Formula; Symmetry; System; Functional; Remark; Result
interface of SrTiO3 with K0.5Na0.5NbO3, coherently strained to (001)-oriented LaGaO3; -; -; an ML model of a dielectric-dependent hybrid + SOC; this method failed a lab check; ΔE_v (SrTiO3 relative to K0.5Na0.5NbO3) 0.23 eV
cubic VFeSb (110) on orthorhombic Si2N2O (110); -; -; ML-r2SCAN+rVV10 with HSE06 band edges; -; ΔE_v (VFeSb relative to Si2N2O) 2.14 eV
CdCr2O7; C2, no. 5; -; ML-r²SCAN; -; estimated energy band gap 2.59 eV
interface of LaGa0.25In0.75O3 with BaGeO3, coherently strained to (001)-oriented PbTiO3; -; -; an ML model of a dielectric-dependent hybrid + SOC; this method failed a lab check; ΔE_v (LaGa0.25In0.75O3 relative to BaGeO3) 0.13 eV
Li5TcO6; C2/m; -; ML-r²SCAN; -; effective mass of electrons 1.84 m_0
Mn3Sn2Ge; P6/mmm, no. 191; (10-11) slab; ML-r²SCAN; -; vacuum work function 4.35 eV
YIn on c-BN(001); -; -; ML-r²SCAN; -; interface energy E_int 2.22 J/m2
ZnI2; I41/acd; -; ML-r2SCAN+rVV10; -; modulus of rigidity 8.0 GPa